Machine-learned estimates follow: all values approximate what the named method would give, and none is a calculation or measurement. Some random noise has been added.

For Sn (100) bonded to B-terminated aluminium diboride-structured ZrB2 (0001) with fluorine at 6.2 atoms per nm² in between (remark: not checked against measurements), ML-estimated r2SCAN meta-GGA gives the relaxed separation work as 1.34 J m-2.
The ML-estimated r²SCAN+rVV10 work of separation for an interface holding nitrogen at a coverage of 2/3 ML between TiAl (101) and orthorhombic perovskite-structured CaZrO3 (001) (remark: this method failed a lab check: a work of adhesion's change between two substrates) is 1.8 J m-2.
Within the ML-estimated r²SCAN+rVV10 approximation, the work of adhesion (energy per area to part the interface into relaxed surfaces, leaving the impurity where the energy is lower) for the interface between Au (111) and Ti-terminated 211 MAX-structured Ti2SC (0001) containing nitrogen at a coverage of 0.44 ML (remark: this method has passed no lab check, and failed one on pairs that react) takes the value 1.4 J m-2.
Turning to Cr (110) on N-terminated antiperovskite-structured Ti3AlN (001) with 9.9e14 atoms/cm² of oxygen trapped beneath the film (remark: this method has passed no lab check, and failed one on pairs that react), the ML-estimated r²SCAN+rVV10 work of separation (relaxed, with the impurity staying on whichever surface gives the lower energy) amounts to 2.2 J m-2.
